Estimates, from a fitted model

Columns: ML-estimated Vickers hardness [GPa]; ML-estimated average atomic volume [Å³]; ML-estimated thermal conductivity κ [W/(m K)]
YNbZrTiVC$_5$ 22.9 11.95 13.6
Sc-Ti-Ni-In compound ScTiNi$_2$In$_2$ 5.7 16.93 10.3
tin magnesium sulfide Sn$_4$MgS$_3$ 1.51 24.2 5.9
Nd-Zn compound NdZn$_6$ 4.10 17.29 25.7
iron ruthenium silicide Fe$_{0.3}$Ru$_{0.7}$Si (space group P2$_1$3) 12.0 12.40 7.5
Sr3Eu2As4 (space group P21/c) 2.80 30.0 1.41
Ti-Fe compound Ti$_2$Fe 5.1 14.82 19.7
Re0.09Ta0.91 (space group Im-3m) 3.55 17.73 32.3
Ag$_3$GeS$_3$ 1.36 20.9 0.295
NiO3 (space group Pm-3n) 9.7 9.99 16.3
dysprosium aluminum carbide DyAl$_3$C$_3$ 11.7 12.47 9.7
Ge$_2$Si 8.4 21.7 50
BaCd(SiO$_3$)$_2$ 6.3 13.57 2.26
BaO4 1.91 15.84 1.43
V-In compound VIn$_4$ 1.89 22.9 6.1
SiH4 0.98 13.79 6.9
HfNbV 3.60 18.29 14.9
lutetium platinum boride LuPtB$_4$ 20.8 10.34 21.1
HfNbRuVZr 5.8 17.92 14.8
hafnium zirconium boride Hf$_{0.54}$Zr$_{0.46}$B$_2$ 19.2 9.99 115
K3BiF6 1.18 19.03 0.97
Co1.04Sn0.0772In1.8528 4.69 18.38 11.8